Estimates, from a fitted model

compound | ML-estimated static permittivity
Sc<sub>1.6</sub>Sb<sub>0.4</sub>Se<sub>3</sub> 26.8
Na<sub>3</sub>La<sub>6</sub>BrO<sub>13</sub> 18.9
YInSi<sub>2</sub>O<sub>7</sub> 8.7
CaV2SnO8 10.4
Ca1.89Eu0.11CoO4 [Cmce] 14.6
K<sub>6</sub>CaHfGe<sub>3</sub>O<sub>12</sub> 9.1
SrMnIrO<sub>6</sub> 15.3
Ba<sub>5</sub>Ta<sub>2</sub>N<sub>2</sub>O<sub>15</sub> [P-3m1, trigonal] 15.9
Co<sub>2</sub>AlO<sub>3.6</sub>S<sub>0.4</sub> 9.4
Sr<sub>2</sub>MgGe<sub>2</sub>O<sub>6.92</sub>Te<sub>0.08</sub> 8.6
Sn<sub>0.6</sub>Si<sub>0.4</sub>ZnAs<sub>2</sub> 13.8
Ba<sub>2</sub>DyNbY<sub>0.009</sub>Sc<sub>0.009</sub>O<sub>6.04</sub> 40.8
LaFe<sub>5</sub>Ge<sub>3</sub>Se<sub>15</sub> 14.6
CsNaMoO<sub>4</sub> 6.5
Ba<sub>2</sub>LaVO<sub>6</sub> [I4/m, tetragonal] 23.9
ScCoO<sub>3</sub> [P6<sub>3</sub>/mmc, hexagonal] 15.8
BSbMoO6 [P42nm] 20.3
DyTiNbO6 27.0
Ge3Te10SeO28 15.7
Ba<sub>2</sub>TbNb<sub>0.8</sub>Ta<sub>0.2</sub>O<sub>6</sub> 39.9
FeV<sub>2</sub>O<sub>6</sub> 17.1
Ba<sub>2</sub>TbTaCe<sub>0.0178</sub>Bi<sub>0.0002</sub>O<sub>6.036</sub> [I4/m, tetragonal] 34.6
MgPd(PS<sub>4</sub>)<sub>2</sub> 7.1
TiAlCuHO5 [P21/c] 12.9